Values estimated by a neural network for known or invented materials (not simulated directly)

| Formula | Space group | Functional | Absorption cross section per unit volume of a small sphere in water from 400 to 700 nm [μm²/μm³] |
|---|---|---|---|
| Ti2MgIr | P4/mmm | ML-r²SCAN | 15 |
| Y4PS3 | I4/mmm | ML-r²SCAN | 45 |
| Cd8Al2Sn | C2/m | ML-r²SCAN | 6.1 |
| HfWC | P3m1 | ML-r²SCAN | 13 |
| Ca2CdZnN | P4/mmm | ML-r²SCAN | 26 |
| Sr2RhIr3Bi4 | Imm2 | ML-r²SCAN | 21 |
| Ni5Nb | Cmmm | ML-r²SCAN | 9 |
| TiTeS | P3m1 | ML-r²SCAN+rVV10 | 16 |
| Zr2Mn2Sn3 | C2/m | ML-r²SCAN | 13 |
| Ta6CBi | R-3m | ML-r²SCAN | 11 |
| Ga2Si4Sb3IrN2 | Cm | ML-r²SCAN | 8.3 |
| Hf3PdAl2 | Fd-3m | ML-r²SCAN | 17 |
| Si2Zn2Sn | C2/c | ML-r²SCAN | 8.2 |
| Ta3Cr2As10 | Cmmm | ML-r²SCAN | 8.5 |
| SrMgGe2 | Cmcm | ML-r²SCAN | 12 |
| NaZn12 | I4/mmm | ML-r²SCAN | 6.3 |
| Ba2SrCaAg | P4/mmm | ML-r²SCAN | 60 |
| ScNbNi4Al2 | P4/mmm | ML-r²SCAN | 11 |
| CaScPd2Ga2 | P-3m1 | ML-r²SCAN | 25 |
| La8YAlGa8Ni2 | P6/mmm | ML-r²SCAN | 15 |
| Pd5Al3 | Cmmm | ML-r²SCAN | 23 |
| Zr13Pd10Cu3Sn13 | P1 | ML-r²SCAN | 12 |
| Cu6Au2Zn | P-31m | ML-r²SCAN | 26 |
| Zn2AgAl9 | P4/mmm | ML-r²SCAN | 3.8 |